* Sr₂Al₁₉Cu₂₂Sn₃ intermetallic [No. 2]: ML-r2SCAN ρλ along the worst axis 24 ×10⁻¹⁶ Ω m²
* Ca4AgN [Cmcm]: ML-r2SCAN ρλ along the worst axis 39 ×10⁻¹⁶ Ω m²
* Cu₃GeBi₅ [No. 157]: ML-r²SCAN+rVV10 ρλ along the worst axis 19 ×10⁻¹⁶ Ω m²
* calcium tantalum silicide CaTa₁₁Si₂₄ [No. 5]: ML-r2SCAN ρλ along the worst axis 47 ×10⁻¹⁶ Ω m²
* Y₃Pd₄Au₂ intermetallic [No. 12]: ML-r2SCAN ρλ along the worst axis 24 ×10⁻¹⁶ Ω m²
* ErRhSn [P-62m]: ML-r2SCAN ρλ along the worst axis 26 ×10⁻¹⁶ Ω m²
* Sr₃InBi intermetallic [No. 12]: ML-r²SCAN+rVV10 ρλ along the worst axis 216 ×10⁻¹⁶ Ω m²
* platinum rhodium sulfide PtRhS₄ [No. 12]: ML-r²SCAN+rVV10 ρλ along the worst axis 38 ×10⁻¹⁶ Ω m²
* Y₂Ir₅GeIn₂ [No. 164]: ML-r2SCAN ρλ along the worst axis 33 ×10⁻¹⁶ Ω m²
* FeCu₂Sc₇ intermetallic [No. 128]: ML-r2SCAN ρλ along the worst axis 48 ×10⁻¹⁶ Ω m²
* Sr5CaMg8Zn3Ga5 [Cmmm]: ML-r2SCAN ρλ along the worst axis 42 ×10⁻¹⁶ Ω m²
* barium gold antimonide BaAuSb₂ [No. 63]: ML-r²SCAN+rVV10 ρλ along the worst axis 139 ×10⁻¹⁶ Ω m²
* O₃ScIn₂ [No. 72]: ML-r2SCAN ρλ along the worst axis 255 ×10⁻¹⁶ Ω m²
* La₂Ga₂CuSnGe₆ [No. 139]: ML-r2SCAN ρλ along the worst axis 96 ×10⁻¹⁶ Ω m²
* FeRh7 [P4/mmm]: ML-r2SCAN ρλ along the worst axis 10 ×10⁻¹⁶ Ω m²
* LuCr₄Ga₈ intermetallic [No. 139]: ML-r2SCAN ρλ along the worst axis 48 ×10⁻¹⁶ Ω m²
* strontium rhodium platinum germanide Sr₂RhPt₄Ge₃ [No. 115]: ML-r2SCAN ρλ along the worst axis 39 ×10⁻¹⁶ Ω m²
* bismuth vanadium selenide BiVSe₄ [No. 187]: ML-r²SCAN+rVV10 ρλ along the worst axis 339 ×10⁻¹⁶ Ω m²
* Ca2B5 [C2/c]: ML-r2SCAN ρλ along the worst axis 70 ×10⁻¹⁶ Ω m²
* cobalt scandium sulfide Co₃Sc₂S₂ [No. 166]: ML-r2SCAN ρλ along the worst axis 121 ×10⁻¹⁶ Ω m²
* SrZnGa₂ intermetallic [No. 63]: ML-r2SCAN ρλ along the worst axis 23 ×10⁻¹⁶ Ω m²
* In₁₃Cu₃ intermetallic [No. 38]: ML-r2SCAN ρλ along the worst axis 13 ×10⁻¹⁶ Ω m²
* SrZrZn₂ intermetallic [No. 123]: ML-r2SCAN ρλ along the worst axis 56 ×10⁻¹⁶ Ω m²
* PrFeCd intermetallic [No. 129]: ML-r2SCAN ρλ along the worst axis 35 ×10⁻¹⁶ Ω m²